Approximate values: calculated results with some random noise added.

Entry for B_Al or B_Ga at the Al0.5Ga0.5As/GaAs(001) interface (0.78·10¹⁴ at./cm²): approximate r2SCAN interface segregation energy with respect to a bulk-like site in Al0.5Ga0.5As = about 0.0 eV.
What does approximate r2SCAN give for the interface segregation energy with respect to a bulk-like site in Si0.5Ge0.5 of Zn in place of Ge or Si at the interface of Si0.5Ge0.5 on Si(111) (0.65×10¹⁴ per cm²) (remark: the alloy is an ordered stand-in)? 0.09 eV.
For N in place of As or P at the interface of In0.5Ga0.5As on InP(001) (1.43×10¹⁴ per cm²), approximate HSE06 gives the interface segregation energy with respect to a bulk-like site in InP as 0.06 eV.
The approximate HSE06 data give the interface segregation energy with respect to a bulk-like site in In0.25Ga0.75N for substitutional Se on the N site at the In0.25Ga0.75N/GaN(0001) interface (2.85·10¹⁴ at./cm²) as -0.1 eV.
Applied to interfacial Na_i in GaP/Si(001) (1.69·10¹⁴ at./cm²), approximate HSE06 gives the segregation energy from bulk Si as 0.04 eV.
Based on approximate r2SCAN, the segregation energy from bulk Si for magnesium occupying the silicon site at the interface of GaP grown on (001)-oriented silicon (0.84·10¹⁴ at./cm²) is estimated at about -1.9 eV.
Applied to carbon replacing germanium or silicon at the interface between the Ge layer and the Si0.25Ge0.75(001) substrate (0.79·10¹⁴ at./cm²) (remark: the alloy is an ordered stand-in), approximate r2SCAN gives the segregation energy from bulk Ge as -0.15 eV.
At the approximate r2SCAN level, the interface segregation energy with respect to a bulk-like site in InP for Se_As or Se_P at the In0.5Ga0.5As/InP(001) interface (1.43·10¹⁴ at./cm²) is about -0.12 eV.
With approximate r2SCAN, the interface segregation energy with respect to a bulk-like site in AlN for P in place of N at the interface of AlN on GaN(0001) (0.71×10¹⁴ per cm²) is about -1.4 eV.
According to approximate HSE06, the interface segregation energy with respect to a bulk-like site in Si0.75Ge0.25 for an interfacial Se_Ge or Se_Si defect in the Si0.75Ge0.25/Si(001) heterostructure (1.69·10¹⁴ at./cm²) (remark: the alloy is an ordered stand-in) equals -0.1 eV.
If approximate HSE06 is used for Na as an interstitial at the interface of Ge on Si0.25Ge0.75(001) (1.59×10¹⁴ per cm²) (remark: the alloy is an ordered stand-in), the resulting interface segregation energy with respect to a bulk-like site in Si0.25Ge0.75 is about 0.1 eV.
We report the approximate HSE06 interface segregation energy with respect to a bulk-like site in Al0.25Ga0.75N for substitutional C on the N site at the Al0.25Ga0.75N/GaN(0001) interface (2.85·10¹⁴ at./cm²) as about -0.26 eV.
[approximate HSE06] The segregation energy from bulk Si for an interfacial Te_Ge or Te_Si defect in the Si0.5Ge0.5/Si(001) heterostructure (1.69·10¹⁴ at./cm²) (remark: the alloy is an ordered stand-in) is about -0.03 eV.
